Estimated by a model fitted to DFT

## R-3m SmSI(0001)/F-43m GaN(110)
ML-r²SCAN+rVV10 results
work of separation: 0.26 J/m²